ML estimates (not calculations):

ML-r²SCAN+rVV10 with HSE06 band edges run on K2HgO2 (110)/Cu2ZnSiS4 (010) interface finished: ΔE_v (K2HgO2 relative to Cu2ZnSiS4) = -1.10 eV
ML-r²SCAN+rVV10 with HSE06 band edges run on Ar (110)/InAs (110) interface finished: ΔE_v (Ar relative to InAs) = -5.99 eV